Estimated by a model fitted to DFT

{"formula": "Cmcm CrB(111) on P42/mnm MoO2(100)", "xc": "ML-estimated r²SCAN+rVV10", "work of separation [J/m²]": 2.27}
{"formula": "P-421c Pd4Se(100) on Pm-3m TiIr3(100)", "xc": "ML-estimated r²SCAN+rVV10", "work of separation [J/m²]": 5.21}
{"formula": "P63/mmc Hf3Al3C5(0001) on Fm-3m Co2MnGe(110)", "xc": "ML-estimated r²SCAN+rVV10", "work of separation [J/m²]": 3.49}
{"formula": "P-6m2 NbN(10-11) on Cmcm Y3Ge4(001)", "xc": "ML-estimated r²SCAN+rVV10", "work of separation [J/m²]": 3.1}